# Neural-network predictions for materials that may not exist (not calculations)

With ML-RPBE, we obtain for a (210)-oriented surface of orthorhombic WAgP (tungsten silver phosphide) (space group Pnma) a ΔE_S (RPBE) of -1.32 eV.
Calculations on the (10-1) surface of CeTiAs (space group C2/m) with an ML model of the study of adsorption in HSE06 (starting from r2SCAN's structures) yield a H adsorption energy (HSE06) of -0.92 eV.